Approximate values: calculated results with some random noise added.

[approximate r²SCAN] The vacancy formation energy (VFE) for vacancy-mediated Sn diffusion on the Rh sublattice in Rh (metallic rhodium) is about 1.91 eV.
The vacancy formation energy (VFE) for vacancy-mediated vanadium diffusion on the Ta sublattice in bcc elemental tantalum (Im-3m, No. 229), according to approximate r²SCAN, is about 2.87 eV.
Next is Zr migration by the vacancy mechanism in Rh (Fm-3m, fcc, on Rh's site, paired with a vacancy of Rh), where approximate r²SCAN puts the vacancy formation energy (VFE) at 1.50 eV.
Evaluating the vacancy formation energy (VFE) for vacancy-mediated W diffusion on the Cu sublattice in Cu (copper) with approximate r²SCAN gives 0.9 eV.
Estimated vacancy formation energy (VFE) for vacancy-mediated W diffusion on the Mo sublattice in Mo (molybdenum) (approximate r²SCAN): 3.20 eV.
If you need the vacancy formation energy (VFE) for vacancy-mediated Zr diffusion on the Au sublattice in Au (gold), approximate r²SCAN gives 0.78 eV.
The approximate r²SCAN vacancy formation energy (VFE) for vacancy-mediated Mo diffusion on the Ir sublattice in Ir (iridium) is about 1.54 eV.
Our approximate r²SCAN estimate of the vacancy formation energy (VFE) for Pt migration by the vacancy mechanism in Ag (Fm-3m, fcc, on Ag's site, paired with a vacancy of Ag) is about 0.5 eV.
According to approximate r²SCAN, the vacancy formation energy (VFE) for vacancy-mediated Nb diffusion on the Ru sublattice in Ru (elemental ruthenium) equals about 2.85 eV.
